ML-r²SCAN+rVV10 predicts that amorphous 74.7SnO2–11.6SiO2–5.3Ga2O3–8.4ZnO (mol%) (remark: a learned potential made the glass) has a volumetric mass density of 6.0 g/cm³.